BaIn6 (P6_3/mmc) / ML-r2SCAN meta-GGA / lowest Drude plasma frequency 3.64 eV
SrAu2BiAs (P2_1/m) / ML-r2SCAN+rVV10 / lowest Drude plasma frequency 1.57 eV